Estimates for ideal, clean interfaces

surrogate r2SCAN+rVV10 run on P42/mnm SnO2(110) on Cmcm DyCl3(010) finished: work of separation per unit area = 0.4 J m-2
surrogate r2SCAN+rVV10 run on Mo(110) (Im-3m)/RbDyS2(10-11) (R-3m) (remark: this method failed a lab check: work of separation) finished: work of separation per unit area = 1.39 J m-2